{"formula": "Ru2Cs3I9", "sg": "P42nm, no. 102", "xc": "ML-r²SCAN+U+rVV10", "isochoric specific heat at 298 K [J/(g K)]": 0.195}
{"formula": "Cr2CuLi2O8", "sg": "P-1, no. 2", "xc": "ML-r²SCAN", "isochoric specific heat at 298 K [J/(g K)]": 0.760}
{"formula": "WHfHg2O6", "sg": "P21/c, no. 14", "xc": "ML-r²SCAN+U", "isochoric specific heat at 298 K [J/(g K)]": 0.233}
{"formula": "Ga4Sr2SbSe9", "sg": "Cmc21, no. 36", "xc": "ML-r²SCAN+rVV10", "isochoric specific heat at 298 K [J/(g K)]": 0.296}
{"formula": "Pt12Hg3Sc10Zr5", "sg": "P4/mmm, no. 123", "xc": "ML-r²SCAN", "isochoric specific heat at 298 K [J/(g K)]": 0.185}
{"formula": "ScCuPbS3", "sg": "Pca21, no. 29", "xc": "ML-r²SCAN", "isochoric specific heat at 298 K [J/(g K)]": 0.335}
{"formula": "Mg3CdTe4", "sg": "P-43m", "xc": "ML-r²SCAN+rVV10", "isochoric specific heat at 298 K [J/(g K)]": 0.272}
{"formula": "Sr2ZrTe3F2", "sg": "Pnma", "xc": "ML-r²SCAN", "isochoric specific heat at 298 K [J/(g K)]": 0.276}